Properties predicted by machine learning for possibly hypothetical materials.

Task: estimate the ML-r2SCAN+U+rVV10 result for the (111) surface plane of BeIn4Ga2Cu2O12 [No. 2].
Answer: E_surf 1.3 J/m²

Task: estimate the ML-HSE06 result for K2GdF5 [No. 62].
Answer: ε_∞ 2.1

Q: What does an ML model of the study of adsorption in HSE06+D4 (starting from r2SCAN's structures) give for the (111) surface plane of Ga2InSe [No. 65]?
A: The adsorption energy ΔE_S calculated with HSE06+D4 is -0.7 eV.

Task: estimate the ML-r2SCAN result for the (10-1) surface plane of Ho2MgGeO6 [No. 14].
Answer: E_surf 1.6 J/m²

Task: estimate the ML-r2SCAN result for melt-quenched amorphous Ti-Hf-Zn-O (cation ratio Ti:Hf:Zn = 61:25:14) (remark: a learned potential made the glass).
Answer: static relative permittivity 25

Task: estimate the ML-r2SCAN+rVV10 with HSE06 band edges result for the Pmc21 InGaN2(110) [wurtzite (10-10)]/P4/nmm tungsten trioxide (001) heterojunction.
Answer: VBO (InGaN2 relative to WO3) 1.6 eV

Task: estimate the ML-r2SCAN+rVV10 result for V3Se2Te4 [C2/m].
Answer: estimated bandgap energy 0.0 eV

Task: estimate the ML-r2SCAN result for a dilute Fe solute in chromium metal [No. 229].
Answer: heat of solution with respect to the pure elemental solute 0.6 eV

Q: What does ML-r2SCAN+rVV10 give for PbMg6Se8 [No. 225]?
A: The estimated bandgap energy is 0.5 eV.

Task: estimate the ML-HSE06 + spin-orbit coupling result for Al0.1875Ga0.8125As/In0.4375Ga0.5625P on GaAs(110) (remark: this method failed a lab check).
Answer: CBO (In0.4375Ga0.5625P relative to Al0.1875Ga0.8125As) 0.0 eV

Task: estimate the ML-r2SCAN result for ScRu3C [No. 221] (remark: without LO-TO splitting).
Answer: highest phonon wavenumber at q = 0 (without LO–TO splitting) 517 1/cm

Task: estimate the ML-r2SCAN+rVV10 with HSE06 band edges result for a missing Br atom (VBr) in barium hydroxybromide [No. 62] (remark: further charges may be stable).
Answer: ε(+1/0) − E_v 4.6 eV